# Output of a DFT surrogate for possibly hypothetical materials (not calculations)

## Ca3Hf2N6Zr (C2/m, #12), N vacancy (V_N)
ML-r²SCAN with HSE06 band edges results
remark: further charges may be stable
(0/1+) thermodynamic transition level above the valence band edge: 1.45 eV

## β-Al0.75In0.5Ga0.75O3/β-Al1.25In0.25Ga0.5O3 on β-AlIn0.25Ga0.75O3(001)
an ML model of a dielectric-dependent hybrid with spin–orbit coupling results
remark: this method failed a lab check
VBO (β-Al0.75In0.5Ga0.75O3 relative to β-Al1.25In0.25Ga0.5O3): 0.35 eV

## amorphous Ti–P–O (23.6 at.% Ti, 8.3 at.% P and 68.1 at.% O)
ML-r²SCAN+rVV10 results
remark: a learned potential made the glass
mass density: 3.41 g/cc

## Al(111) in contact with YTaO4(010) (M′-fergusonite structure)
ML-r²SCAN+rVV10 with HSE06 band edges results
Schottky barrier Φ_n: 0.71 eV

## Ru(0001) on BiOCl(001) (matlockite structure)
ML-r²SCAN+rVV10 with HSE06 band edges results
Schottky barrier Φ_n: -0.06 eV

## Ba2GdPaO6 (Fm-3m), (110) surface, from the bulk band edges
ML-r²SCAN results
ionisation energy: 5.32 eV

## LiInO2 (R-3m), (10-14) surface
ML-r²SCAN results
ionisation energy: 5.70 eV

## GaInMnTe4 (I-4, #82)
ML-r²SCAN+rVV10 and PBEsol+U results
high-frequency dielectric constant: 9.4